Estimated by a model fitted to DFT

{"compound": "R-3m Sb(0001) on Cmcm ZrGe2(001)", "method": "estimated r²SCAN+rVV10", "ideal work of separation (W_sep) [J/m2]": 0.74}
{"compound": "VH₂(110) (Fm3̄m)/Cs₂HgO₂(101) (I4/mmm) junction", "method": "estimated r²SCAN+rVV10", "remark": "this method failed a lab check: work of separation", "ideal work of separation (W_sep) [J/m2]": 0.32}
{"compound": "Sb(0001) on top of Ta₃N₅(110)", "method": "estimated r²SCAN+rVV10", "remark": "this method failed its lab check", "separation work [J/m2]": 0.48}
{"compound": "R-3m KHoS2(10-11) on R-3m KLaO2(10-14)", "method": "estimated r²SCAN+rVV10", "ideal work of separation (W_sep) [J/m2]": 0.51}
{"compound": "Zr₂Se(010) (Pnnm)/KLaO₂(0001) (R3̄m) junction", "method": "estimated r²SCAN+rVV10", "remark": "this method failed a lab check: work of separation", "ideal work of separation (W_sep) [J/m2]": 0.45}
{"compound": "RbHoSe₂(101̄4) (R3̄m)/In₄Sn₃O₁₂(001) (P1̄) junction", "method": "estimated r²SCAN+rVV10", "ideal work of separation (W_sep) [J/m2]": 1.25}
{"compound": "HfS₂(0001) (P3̄m1)/K₂Se₃(110) (Cmc2₁) junction", "method": "estimated r²SCAN+rVV10", "ideal work of separation (W_sep) [J/m2]": 0.27}
{"compound": "ZnO(101̄0) (P6₃mc)/RbHgF₃(110) (Pm3̄m) junction", "method": "estimated r²SCAN+rVV10", "ideal work of separation (W_sep) [J/m2]": 1.14}
{"compound": "Pnma MoGe2(001) on Fm-3m PtSn2(110)", "method": "estimated r²SCAN+rVV10", "ideal work of separation (W_sep) [J/m2]": 2.1}
{"compound": "NaTmS₂(101̄4) (R3̄m)/PbTiO₃(110) (Pm3̄m) junction", "method": "estimated r²SCAN+rVV10", "ideal work of separation (W_sep) [J/m2]": 1.02}
{"compound": "Mo₂GaC(101̄0) (P6₃/mmc)/Mo₃B₂(100) (P4/mbm) junction", "method": "estimated r²SCAN+rVV10", "ideal work of separation (W_sep) [J/m2]": 3.29}
{"compound": "La(111) on top of WB(112)", "method": "estimated r²SCAN+rVV10", "remark": "this method has passed no lab check, and failed one on pairs that react", "separation work [J/m2]": 3.23}
{"compound": "BaHfN₂(001) (P4/nmm)/SrIn₂P₂(0001) (P6₃/mmc) junction", "method": "estimated r²SCAN+rVV10", "ideal work of separation (W_sep) [J/m2]": 0.72}
{"compound": "VB(001) (Cmcm)/Pd(110) (Fm3̄m) junction", "method": "estimated r²SCAN+rVV10", "ideal work of separation (W_sep) [J/m2]": 5.3}
{"compound": "BaNb₄O₆(100) (P4/mmm)/VN(100) (Fm3̄m) junction", "method": "estimated r²SCAN+rVV10", "ideal work of separation (W_sep) [J/m2]": 3.53}
{"compound": "Pd(111) on top of Al-ended Ti₂AlN(0001)", "method": "estimated r²SCAN+rVV10", "remark": "this method has passed no lab check, and failed one on pairs that react", "separation work [J/m2]": 4.63}
{"compound": "Ta(110) on Ta-ended TaN(0001) (ε-TaN structure)", "method": "estimated r²SCAN+rVV10", "remark": "this method has passed no lab check, and failed one on pairs that react", "separation work [J/m2]": 5.6}
{"compound": "Os(0001) on top of polar orthorhombic hafnia-type HfO₂(110)", "method": "estimated r²SCAN+rVV10", "remark": "this method failed a lab check: a work of adhesion's change between two substrates", "separation work [J/m2]": 1.93}
{"compound": "Fm-3m VN(100) on P63/mmc Lu(10-11)", "method": "estimated r²SCAN+rVV10", "ideal work of separation (W_sep) [J/m2]": 2.84}
{"compound": "In(101) on top of NaTaO₃(010)", "method": "estimated r²SCAN+rVV10", "remark": "this method failed a lab check: a work of adhesion's change between two substrates", "separation work [J/m2]": 0.51}
{"compound": "Ga₂O₃(100) (C2/m)/ThO₂(110) (Fm3̄m) junction", "method": "estimated r²SCAN+rVV10", "ideal work of separation (W_sep) [J/m2]": 1.21}
{"compound": "Ir(100) (Fm3̄m)/NdScO₃(001) (Pnma) junction", "method": "estimated r²SCAN+rVV10", "remark": "this method failed a lab check: work of separation", "ideal work of separation (W_sep) [J/m2]": 2.23}
{"compound": "Ag₃PO₄(100) (P4̄3n)/NaCl(100) (Fm3̄m) junction", "method": "estimated r²SCAN+rVV10", "ideal work of separation (W_sep) [J/m2]": 0.59}
{"compound": "GeO₂(101̄1) (P3₁21)/CdSe(110) (F4̄3m) junction", "method": "estimated r²SCAN+rVV10", "ideal work of separation (W_sep) [J/m2]": 0.76}
{"compound": "RuAl(111) (Pm3̄m)/Ta₂N(112̄1̄) (P3̄1m) junction", "method": "estimated r²SCAN+rVV10", "ideal work of separation (W_sep) [J/m2]": 4.59}
{"compound": "TaS₃(101̄) (P2₁/m)/TiS₃(001) (P2₁/m) junction", "method": "estimated r²SCAN+rVV10", "remark": "this method failed a lab check: work of separation", "ideal work of separation (W_sep) [J/m2]": 0.26}
{"compound": "ThS₂(100) (Pnma)/Rh₂S₃(100) (Pbcn) junction", "method": "estimated r²SCAN+rVV10", "ideal work of separation (W_sep) [J/m2]": 0.68}
{"compound": "Sb(0001) on Al-ended Ti2AlN(0001) (211 MAX structure)", "method": "estimated r²SCAN+rVV10", "remark": "this method has passed no lab check, and failed one on pairs that react", "separation work [J/m2]": 0.89}
{"compound": "Fm-3m ThN(100) on Fm-3m Au(100)", "method": "estimated r²SCAN+rVV10", "ideal work of separation (W_sep) [J/m2]": 2.64}
{"compound": "Fm-3m Ir(110) on C2/m Ni3Sn4(20-1)", "method": "estimated r²SCAN+rVV10", "ideal work of separation (W_sep) [J/m2]": 4.11}
{"compound": "P(010) (Cmce)/HfSiO₄(101) (I4₁/amd) junction", "method": "estimated r²SCAN+rVV10", "ideal work of separation (W_sep) [J/m2]": 0.57}
{"compound": "FePt(100) (P4/mmm)/GaSe(0001) (P6̄m2) junction", "method": "estimated r²SCAN+rVV10", "remark": "this method failed a lab check: work of separation", "ideal work of separation (W_sep) [J/m2]": 0.77}